Estimated by a model fitted to DFT

- baddeleyite-type hafnium oxide, pair made of a vacancy on the hafnium sublattice and the iron interstitial: estimated HSE binding energy (positive if they attract) (v_Hf(0) + Fe_i(+3) → v_Hf–Fe_i(+3)) 2.56 eV
- silicon-I, pair made of the vacancy and the manganese interstitial: ML-estimated HSE binding energy (positive if they attract) (v_Si(0) + Mn_i(+1) → v_Si–Mn_i(+1)) 2.51 eV
- alpha-quartz silica in P3₂21, No. 154, pair made of the lithium interstitial and a silicon self-interstitial: ML-estimated HSE binding energy (positive if they attract) (Li_i(-1) + Si_i(0) → Li_i–Si_i(-1)) 2.26 eV
- 4H-SiC in P63mc, B on Si's site next to S on Si's site: ML-predicted HSE binding energy (positive if they attract) (between neutral defects) 2.77 eV
- theta-alumina, pair made of a nitrogen-on-oxygen substitution and the chromium interstitial: surrogate HSE binding energy (positive if they attract) (N_O(+1) + Cr_i(+2) → N_O–Cr_i(+3)) 0.58 eV